Crystal  Symmetry  Method  Interband ε2 (1.5 eV)
Zn3Cr4Ge4  Immm  ML-r2SCAN  24.4
W2TiGe6  Ibca, #73  ML-r2SCAN  25.2
Sr3La2Al6Zn10Co2  I4/mmm  ML-r2SCAN  28.3
Li2InPdBa  I-4m2, #119  ML-r2SCAN  15.4
As2PtSi2  C2/m, #12  ML-r2SCAN  11.3
SnIn2Ti  Pmn2_1, #31  ML-r2SCAN  38.5
Y3Mn4Si6Pd15  C2/m, #12  ML-r2SCAN  25.0
Mg3CuPd9  Amm2  ML-r2SCAN  22.6